Surrogate-model predictions

the V (110) (Im-3m)/Ir₃Si (110) (I4/mcm) interface was studied in ML-r2SCAN+rVV10, where its separation work equals 6.59 J/m2.

the PdCoO₂ (01-12) (R-3m)/AgCoO₂ (10-10) (P6₃/mmc) interface was studied in ML-r2SCAN+rVV10 (remark: this method failed a lab check: work of separation), where its separation work equals 1.76 J/m2.

the SrHg (100) (Pm-3m)/Nb₃Si₂ (100) (P4/mbm) interface was studied in ML-r2SCAN+rVV10, where its separation work equals 2.07 J/m2.

Within ML-r2SCAN+rVV10, the Pr (0001) (P6₃/mmc)/Ti₅Si₃ (0001) (P6₃/mcm) interface is found to have a separation work of 2.66 J/m2.

the Cr₂AlC (0001) (P6₃/mmc)/TiN (100) (Fm-3m) interface was studied in ML-r2SCAN+rVV10, where its separation work equals 2.89 J/m2.

Within ML-r2SCAN+rVV10, the Pa (101) (I4/mmm)/Li (110) (Im-3m) interface is found to have a separation work of 2.14 J/m2.

Within ML-r2SCAN+rVV10, the K₃P (10-10) (P6₃/mmc)/Al₅C₃N (0001) (P6₃/mmc) interface is found to have a separation work of 0.35 J/m2.

the NiSi₂ (111) (Fm-3m)/Zr₃O (0001) (R-3c) interface was studied in ML-r2SCAN+rVV10, where its separation work equals 3.8 J/m2.

the NbRh₃ (110) (Pm-3m)/CsPbBr₃ (010) (Pnma) interface was studied in ML-r2SCAN+rVV10 (remark: this method failed a lab check: work of separation), where its separation work equals 1.55 J/m2.

Within ML-r2SCAN+rVV10, the B₆O (0001) (R-3m)/LiO (0001) (P6₃/mmc) interface is found to have a separation work of 0.7 J/m2.

Within ML-r2SCAN+rVV10, the RuS₂ (100) (Pa-3)/Al₂O₃ (100) (C2/m) interface is found to have a separation work of 0.49 J/m2.

the K (110) (Im-3m)/HfO₂ (001) (P4₂/nmc) interface was studied in ML-r2SCAN+rVV10 (remark: this method failed a lab check: work of separation), where its separation work equals 0.68 J/m2.

the InBi (102) (P4/nmm)/AgGaTe₂ (110) (I-42d) interface was studied in ML-r2SCAN+rVV10 (remark: this method failed a lab check: work of separation), where its separation work equals 0.43 J/m2.

Within ML-r2SCAN+rVV10, the Cu (110) (Fm-3m)/Ga₂O₃ (10-11) (R-3c) interface (remark: this method failed a lab check: work of separation) is found to have a separation work of 1.57 J/m2.

Within ML-r2SCAN+rVV10, I4/mmm NbPd3(101) on Pm-3n Mo3Ge(100) is found to have a separation work of 4.6 J/m2.

Within ML-r2SCAN+rVV10, the KrF₂ (101) (I4/mmm)/SbI₃ (01-12) (R-3) interface is found to have a separation work of 0.41 J/m2.

the Nb₂AlC (0001) (P6₃/mmc)/Ta (100) (Im-3m) interface was studied in ML-r2SCAN+rVV10, where its separation work equals 4.31 J/m2.

F-43m BAs(110) on P42/mnm MgSb2O6(101) was studied in ML-r2SCAN+rVV10, where its separation work equals 1.61 J/m2.

Within ML-r2SCAN+rVV10, Pm-3m HoHg(110) on R3c Ag3AsSe3(11-20) (remark: this method failed a lab check: work of separation) is found to have a separation work of 2 J/m2.

Within ML-r2SCAN+rVV10, the Cr (110)–SrHfO₃ (001) interface (remark: this method failed a lab check: a work of adhesion's change between two substrates) is found to have an ideal work of separation (W_sep) of 2.11 J/m2.

Within ML-r2SCAN+rVV10, the Mg (0001)–LiGaO₂ (010) interface (remark: this method failed a lab check: a work of adhesion's change between two substrates) is found to have an ideal work of separation (W_sep) of 1.42 J/m2.

Within ML-r2SCAN+rVV10, the TiGa₃ (112) (I4/mmm)/SrCeN₂ (10-14) (R-3m) interface (remark: this method failed a lab check: work of separation) is found to have a separation work of 1.86 J/m2.

the K (100) (Im-3m)/Mo (110) (Im-3m) interface was studied in ML-r2SCAN+rVV10, where its separation work equals 1.02 J/m2.

Fm-3m Pb(100) on P42/mnm CoGa3(100) was studied in ML-r2SCAN+rVV10, where its separation work equals 1.25 J/m2.

the PmPo (100) (Fm-3m)/SrTe (100) (Fm-3m) interface was studied in ML-r2SCAN+rVV10 (remark: this method failed a lab check: work of separation), where its separation work equals 0.89 J/m2.

C2/m Ni3Sn4(001) on I4/mmm Ca4Sb2O(001) was studied in ML-r2SCAN+rVV10 (remark: this method failed a lab check: work of separation), where its separation work equals 1.01 J/m2.

Within ML-r2SCAN+rVV10, the Pt (100) (Fm-3m)/AlN (10-10) (P6₃mc) interface (remark: this method failed a lab check: work of separation) is found to have a separation work of 2.74 J/m2.

Within ML-r2SCAN+rVV10, the K (110)–tungsten carbide-type TaN (10−10) interface (remark: this method has passed no lab check, and failed one on pairs that react) is found to have an ideal work of separation (W_sep) of 1.19 J/m2.

the Nb₃Pt (110) (Pm-3n)/TcP₃ (100) (Pnma) interface was studied in ML-r2SCAN+rVV10 (remark: this method failed a lab check: work of separation), where its separation work equals 3.68 J/m2.

the Ni (111)–B-terminated HfB₂ (0001) interface was studied in ML-r2SCAN+rVV10 (remark: this method has passed no lab check, and failed one on pairs that react), where its ideal work of separation (W_sep) equals 5.24 J/m2.

Within ML-r2SCAN+rVV10, the LaCu₂ (10-11) (P6/mmm)/HfSiO₄ (101) (I4₁/amd) interface (remark: this method failed a lab check: work of separation) is found to have a separation work of 2 J/m2.

the Nb₂AlC (0001) (P6₃/mmc)/AgInS₂ (110) (I-42d) interface was studied in ML-r2SCAN+rVV10 (remark: this method failed a lab check: work of separation), where its separation work equals 3.07 J/m2.